Estimates, from a fitted model

For each compound: ML-estimated polycrystalline bulk modulus [gigapascals]; ML-estimated thermal conductivity [W/mK]
monoclinic cerium sodium selenide CeNaSe2 (P21/c): 40.2 1.6
lanthanum sulfide La5S7: 82 2.3
ordered HfGe0.125Si0.875: 156 21
yttrium iron iodide Y2Fe2I: 56 3.3
NiGe2P3: 96 14
tetragonal strontium indium gadolinium oxide SrIn2Gd2O7 (I4/mmm): 145 2.2
lanthanum manganese gallium nitride LaMn0.6Ga0.4N3: 145 4.5
aluminum sulfide Al12S: 75 47